Provenance: each value below was estimated by a machine-learned model emulating the named method, and none was calculated or measured. Some random noise has been added.

The table lists the ML-estimated HSE06 binding energy (separated minus paired, all defects neutral) for a defect pair in Si (Fd-3m) with the Pd interstitial next to the P_Si substitutional defect as 0.6 eV.
ML-estimated HSE06 puts the interstitial trapping energy (energy before capture minus energy after, neutral charge states throughout) for silicon containing interstitial Al attached to the dopant-decorated vacancy Ga2V at 4.1 eV.
Q: What is the ML-estimated HSE06 defect-defect binding energy for a defect pair in Ge (Fd-3m) with substitutional B on the Ge site next to a substitutional Cd atom (remark: all defects neutral)? A: 0.4 eV.
For the pair dissociation energy (energy needed to split the neutral pair into isolated neutral defects) of one Fe atom in place of a host Si atom paired with the Sn_Si substitutional defect at nearest-neighbour distance in SiGe (F-43m), ML-estimated HSE06 yields about 0.2 eV.
Density functional theory with ML-estimated HSE06 puts the interstitial-to-cluster binding energy for the Au interstitial bound to a vacancy decorated with two Be on adjacent substitutional sites in germanium (remark: all defects neutral) at 4.28 eV.
For the binding energy (cost of moving the two defects far apart, all species neutral) of the nearest-neighbour pair of a single Br atom replacing Si and substitutional Zr in silicon, ML-estimated HSE06 yields 1.84 eV.
Note that the ML-estimated HSE06 total binding energy (fully separated minus clustered, neutral charge states throughout) for a vacancy whose nearest neighbours include one Se and one Be in Ge is 3.5 eV.
System: one Na atom in an interstitial position as a nearest neighbour of the Y_Si substitutional defect in SiGe, ordered as zinc blende (the real alloy is random) (remark: all defects neutral); functional: ML-estimated HSE06; binding energy: 2.24 eV.
Here the binding energy for Co on the Si sublattice immediately neighbouring Cd occupying one Si site in silicon (remark: all defects neutral) is given by ML-estimated HSE06 as 0.32 eV.
For a system consisting of a single Hf interstitial as a nearest neighbour of Bi occupying one Ge site in SiGe, ordered as zinc blende (the real alloy is random), the ML-estimated HSE06 pair binding energy (energy of the isolated neutral defects minus that of the neutral pair) is 0.0 eV.
For a single Cr interstitial and a substitutional Ru atom in adjacent positions in the Ge lattice, the association energy (energy released on pairing, with all species neutral) at the ML-estimated HSE06 level of theory is 1.87 eV.
Modelling one C atom in an interstitial position directly beside the W-on-Si substitution in SiGe (F-43m) with ML-estimated HSE06, one finds that the pair binding energy (neutral charge states, negative if unbound) is 2.56 eV.
Checked the ML-estimated HSE06 defect-pair binding energy for substitutional Re on the Ge site immediately neighbouring Br occupying one Si site in SiGe, ordered as zinc blende (the real alloy is random) (remark: all defects neutral) and got 1.8 eV.
